Estimates, from a fitted model

For each compound: ML-estimated elastic constant C44 [GPa]; ML-estimated formation enthalpy per atom [eV per atom]; ML-estimated T_m [K]; ML-estimated Debye temperature [kelvin]
DyGd13 | 22.4, -0.08, 1482, 175
Br6Rb2Se | 9.4, -1.0, 875, 138
Ag2Cr2Nb3Pt2Re7 | 101, -0.11, 1916, 291
LaNi2O2C | 49.1, -1.5, 1620, 384
Gd2Mn4CoSn2 | 56, -0.39, 1414, 288
cubic Cl2RbTl (Fm-3m, #225) | 4.74, -1.6, 732, 135
NiN0.08C0.92 | 88, 0.17, 1389, 518
FKO3 | 4.62, -1.2, 462, 228
Eu0.08Na0.92 | 4.63, -0.01, 409, 148
MoNbTi | 47.6, -0.12, 2143, 341
GeAl2 | 33.2, -0.06, 934, 375
Ta2.4Ti0.6In | 70, -0.10, 1907, 244
ClS3ScSr2 | 24.8, -2.4, 1708, 303
Br2Dy2FeO3 | 19.3, -2.8, 1671, 253
Tb0.94Ca0.06 | 20.5, -0.03, 1369, 161
Al0.8Co5.056Pd1.264W0.88 | 120, -0.17, 1558, 432